Machine-learning estimates, not calculations

## wurtzite GaN (space group P63mc), Ni_{Ga}-Be_{Ga} associate
ML-estimated DFT-HSE06 results
remark: shallow levels aren't counted
(2−/−) thermodynamic transition level below the conduction band edge: 1.7 eV

## zircon (ZrSiO4), Te_{O}-In_{Si} associate
surrogate DFT-HSE06 results
remark: shallow levels aren't counted
(−/0) thermodynamic transition level below the conduction band edge: 4.03 eV

## monoclinic HfO2 (space group P21/c), In on Hf's site next to a vacancy of Hf
ML-estimated DFT-HSE06 results
remark: shallow levels aren't counted
(−/0) thermodynamic transition level below the conduction band edge: 4.55 eV

## h-BN (space group P63/mmc), Si_{B}-C_{N} associate
ML-DFT-HSE06 results
remark: shallow levels aren't counted
(2−/−) thermodynamic transition level below the conduction band edge: 0.5 eV

## HfZrO4 (space group Pc), Zn_{Hf}-Mg_{Hf} associate, atomically ordered alloy
ML-DFT-HSE06 results
remark: shallow levels aren't counted
(−/0) thermodynamic transition level below the conduction band edge: 4.4 eV

## β-Si3N4, Sc_{Si}-Ge_{Si} associate
ML-DFT-HSE06 results
remark: shallow levels aren't counted
(3−/−) thermodynamic transition level below the conduction band edge: 0.73 eV